Output of a DFT surrogate for possibly hypothetical materials (not first-principles results).

We ran ML-r²SCAN on CaCdPH [P63mc] and found that its hole effective mass is 0.59 mₑ.
We ran ML-r²SCAN+rVV10 on B5H3CdN5O2 [P21/c] and found that its hole effective mass is 2.27 mₑ.
When Rb3HfTaBi2O9 [P-6m2] is calculated with ML-r²SCAN, the hole effective mass is 1.51 mₑ.
We ran ML-r²SCAN+rVV10 on Fr2NaGdI6 [Fm-3m] and found that its hole effective mass is 1.28 mₑ.
We ran ML-r²SCAN+rVV10 on Sr3PbSeS3 [P4/mmm] and found that its hole effective mass is 0.172 mₑ.
When LaBiGa2O6 [Cmc21] is calculated with ML-r²SCAN, the hole effective mass is 2.75 mₑ.
We ran ML-r²SCAN+rVV10 on Y6WO12 [R-3] and found that its hole effective mass is 4.1 mₑ.
When TlAsS2O2 [R-3] is calculated with ML-r²SCAN+rVV10, the hole effective mass is 2.50 mₑ.